Nb₂Ca₃O₉ (R-3c) / ML-r2SCAN meta-GGA / mean κ_lat at 300 K with no phonon–isotope scattering (r2SCAN phonon BTE): 1.85 W/(m K)
Ag2AlBTe4 (I-4), at 300 K / ML-r2SCAN meta-GGA / phonon thermal conductivity of the isotopically pure crystal: 1.33 W/(m K)
Cd₂MgAs₆ (Cm), 300 K / ML-r2SCAN meta-GGA / phonon thermal conductivity of the isotopically pure crystal: 2.07 W/(m K)
Ag2Ac2O4 (P21/c), at 300 K / ML-r2SCAN meta-GGA / phonon thermal conductivity of the isotopically pure crystal: 2.12 W/(m K)
TiCo₂TeO₆ (C2/c), 300 K / ML-r²SCAN+U / phonon thermal conductivity of the isotopically pure crystal: 5.7 W/(m K)
Cu2MnGeSe4 (I-4), temperature: 300 / ML-r2SCAN meta-GGA / mean κ_lat at 300 K with no phonon–isotope scattering (r2SCAN phonon BTE): 4.7 W/(m K)
NaLuF₄ (sodium lutetium fluoride) (P-3), temperature: 300 / ML-r2SCAN meta-GGA / mean κ_lat at 300 K with no phonon–isotope scattering (r2SCAN phonon BTE): 2.13 W/(m K)
Ca₃Al₂O₆ (tricalcium aluminate) (I4/mmm), 300 K / ML-r2SCAN meta-GGA / phonon thermal conductivity of the isotopically pure crystal: 7.1 W/(m K)